{"formula": "1L-MoSi2N4 supported on Al(111)", "xc": "ML-r2SCAN+rVV10", "work of separation without relaxation [J m⁻²]": 0.32}